Compound  Functional  Remark  Result
BaTiO3(100) (P4mm)/Cu2ZnGeTe4(100) (I-4) junction  ML-r²SCAN+rVV10 with HSE06 band edges  -  CBO (BaTiO3 relative to Cu2ZnGeTe4) 0.80 eV
LaRhO3(110) (Pnma)/CaZnF4(112) (I41/a) junction  ML-r²SCAN+rVV10 with HSE06 band edges  -  CBO (LaRhO3 relative to CaZnF4) -1.39 eV
RbLaO2(0001) (R-3m)/CaMg2N2(0001) (P-3m1) junction  ML-r²SCAN+rVV10 with HSE06 band edges  -  CBO (RbLaO2 relative to CaMg2N2) 3.20 eV
GaAs(110) (F-43m)/CaTe(100) (Fm-3m) junction  ML-r²SCAN+rVV10 with HSE06 band edges  -  CBO (GaAs relative to CaTe) -0.49 eV
SiS2(010) (Ibam)/La2Zr2O7(110) (Fd-3m) junction  ML-r²SCAN+rVV10 with HSE06 band edges  -  CBO (SiS2 relative to La2Zr2O7) -2.18 eV
Pnma YCuS2(100) on P-4m2 AlGaAs2(112) [zincblende (110)]  ML-r²SCAN+rVV10 with HSE06 band edges  -  CBO (YCuS2 relative to AlGaAs2) -0.10 eV
F-43m ZnSe(111)A on C2/c Ba2ZnO3(010)  ML-r²SCAN+rVV10 with HSE06 band edges  -  CBO (ZnSe relative to Ba2ZnO3) -1.50 eV
LaAlO3(10-14) (R-3c)/Sr3SiO(001) (Pnma) junction  ML-r²SCAN+rVV10 with HSE06 band edges  -  CBO (LaAlO3 relative to Sr3SiO) -0.15 eV
Fm-3m RbH(110) on Pmn21 Cu2ZnSiS4(010)  ML-r²SCAN+rVV10 with HSE06 band edges  -  CBO (RbH relative to Cu2ZnSiS4) 1.20 eV
NaI(110) (Fm-3m)/SiO2(01-11) (P3221) junction  ML-r²SCAN+rVV10 with HSE06 band edges  -  CBO (NaI relative to SiO2) -0.37 eV
Rb2O(111) (Fm-3m)/TbPO4(100) (I41/amd) junction  ML-r²SCAN+rVV10 with HSE06 band edges  4f levels left out  CBO (Rb2O relative to TbPO4) 0.09 eV
RuSe2(100) (Pa-3)/K2Se(110) (Fm-3m) junction, coincidence cell 4  ML-r²SCAN+rVV10 with HSE06 band edges  -  CBO (RuSe2 relative to K2Se) -1.18 eV